Estimated by a model fitted to DFT

Crystal	Space group	System	Functional	Remark	Result
rhombohedral LaAlO3	R-3c	single F atom replacing O in the first coordination shell of one C atom in place of a host Al atom	estimated HSE06	shallow levels aren't counted	0/-1 level relative to the VBM 4.97 eV
rutile SnO2	-	Mo on Sn's site next to Mo on Sn's site	ML-predicted HSE06	shallow levels aren't counted	+2/+1 ionization level above the VBM 2.32 eV
β-Ga2O3	-	C_Ga-P_O complex	estimated HSE06	shallow levels aren't counted	(+4/+2) level measured from the valence band maximum 1.79 eV
θ-Al2O3	-	substitutional Hf on the Al sublattice paired with a Co_i interstitial	estimated HSE06	shallow levels aren't counted	position of the +1/0 level above the VBM 5.05 eV